Estimates from a network trained on simulations for known or invented materials (not calculations)

| crystal | symmetry | system | functional | result |
|---|---|---|---|---|
| SrN (strontium mononitride) | P-6m2, No. 187 | - | ML-r2SCAN | predicted E_gap 0.1 eV |
| MgSn2O5 | Pbam | (201) surface | ML-r2SCAN | ionization energy 6.9 eV |